Surrogate-model predictions

## film of orthorhombic SrNbO₃ (010) on tetragonal Pd₄S (001)
estimated r2SCAN+rVV10 results
work of separation: 2.4 J/m²

## film of hexagonal Ti₂AlC (0001) on cubic AlAs (111)A
estimated r2SCAN+rVV10 results
remark: this method failed a lab check: work of separation
work of separation: 2.8 J/m²

## film of tetragonal Zr₃Te (100) on rock-salt KF (100)
estimated r2SCAN+rVV10 results
remark: this method failed a lab check: work of separation
work of separation: 0.6 J/m²

## film of tetragonal Pt₃Ge (112) on CsCl-type PrHg (100)
estimated r2SCAN+rVV10 results
work of separation: 4 J/m²

## film of bcc Cr (100) on hexagonal WC (101̄0)
estimated r2SCAN+rVV10 results
work of separation: 4.9 J/m²

## film of orthorhombic V₆Si₅ (011) on orthorhombic Nb₂B₃ (010)
estimated r2SCAN+rVV10 results
work of separation: 4.2 J/m²

## Au(111) on TaB(111) (CrB structure)
estimated r2SCAN+rVV10 results
remark: this method has passed no lab check, and failed one on pairs that react
work of separation: 2.9 J/m²

## film of tetragonal TiAl₃ (101) on kagome CoSn (202̄1)
estimated r2SCAN+rVV10 results
work of separation: 3 J/m²

## film of antifluorite Na₂Te (110) on orthorhombic Na₂PtO₂ (011)
estimated r2SCAN+rVV10 results
work of separation: 0.6 J/m²

## film of tetragonal Ba₃TiS₅ (001) on rock-salt KF (100)
estimated r2SCAN+rVV10 results
work of separation: 0.4 J/m²

## Ni(111) on SrO(001) (rock salt structure)
estimated r2SCAN+rVV10 results
remark: this method failed a lab check: a work of adhesion's change between two substrates
work of separation: 1.1 J/m²

## Pm-3m HfRu(111) on P6/mmm ZrB2(10-11)
estimated r2SCAN+rVV10 results
work of separation: 4.1 J/m²

## film of orthorhombic TiGe₂ (111) on cubic MgAg (110)
estimated r2SCAN+rVV10 results
work of separation: 1.6 J/m²

## Pm-3m TbHg(100) on I4/m Hf5Te4(110)
estimated r2SCAN+rVV10 results
work of separation: 1.7 J/m²

## Fm-3m Pt(100) on Pnma Pd3B(001)
estimated r2SCAN+rVV10 results
work of separation: 3.6 J/m²

## film of hexagonal MoSe₂ (0001) on tetragonal TmOI (001)
estimated r2SCAN+rVV10 results
work of separation: 0.3 J/m²

## film of tetragonal BaZrN₂ (001) on tetragonal BaS₃ (100)
estimated r2SCAN+rVV10 results
work of separation: 0.6 J/m²

## P6/mmm LaGa2(0001) on Fm-3m K2SiF6(111)
estimated r2SCAN+rVV10 results
remark: this method failed a lab check: work of separation
work of separation: 0.3 J/m²

## P63/mmc NbSe2(0001) on P42/mnm Ti2N(110)
estimated r2SCAN+rVV10 results
work of separation: 3 J/m²

## film of orthorhombic RuB₂ (110) on tetragonal Pt₃Ge (112)
estimated r2SCAN+rVV10 results
work of separation: 3.7 J/m²

## Pm-3m TiRu(100) on P-3m1 CaMg2Bi2(10-11)
estimated r2SCAN+rVV10 results
remark: this method failed a lab check: work of separation
work of separation: 2 J/m²

## film of C49 ZrSi₂ (001) on orthorhombic RuB₂ (001)
estimated r2SCAN+rVV10 results
work of separation: 3.7 J/m²

## film of C49 ZrSi₂ (010) on orthorhombic GeS (100)
estimated r2SCAN+rVV10 results
remark: this method failed a lab check: work of separation
work of separation: 2 J/m²

## film of fcc Cu (100) on FeB-type ZrGe (110)
estimated r2SCAN+rVV10 results
work of separation: 2.5 J/m²

## film of tetragonal NbP (001) on B20 PdGa (110)
estimated r2SCAN+rVV10 results
work of separation: 3.5 J/m²

## film of cubic CdSe (100) on tetragonal KN₃ (001)
estimated r2SCAN+rVV10 results
work of separation: 0.4 J/m²

## film of fcc Cu (111) on cubic AuZn (100)
estimated r2SCAN+rVV10 results
work of separation: 3 J/m²

## film of cubic ScAl₃ (111) on tetragonal AlInAs₂ (100) [zincblende (110)]
estimated r2SCAN+rVV10 results
remark: this method failed a lab check: work of separation
work of separation: 1.5 J/m²

## film of hexagonal Re (101̄0) on L10 MnPt (001)
estimated r2SCAN+rVV10 results
work of separation: 4.6 J/m²

## interface between Nb (110) and ZnTiO₃ (101̄4)
estimated r2SCAN+rVV10 results
remark: this method failed a lab check: a work of adhesion's change between two substrates
work of separation: 2.7 J/m²

## Zr(0001) on VSi2(11−21) (C40 structure)
estimated r2SCAN+rVV10 results
remark: this method has passed no lab check, and failed one on pairs that react
work of separation: 4.1 J/m²

## Cmcm LaRh(010) on Pm-3m NbIr3(110)
estimated r2SCAN+rVV10 results
work of separation: 3.8 J/m²